Estimates for ideal, clean interfaces

[ML-predicted r2SCAN+rVV10] I41/a SrZnF4(001) on Pm-3m SrTiO3(100): interfacial work of separation = 1.33 J m⁻²
[ML-predicted r2SCAN+rVV10] tetragonal WSi₂(001)/SiC(100) (F-43m) junction (remark: this method failed a lab check: work of separation): interfacial work of separation = 3.91 J m⁻²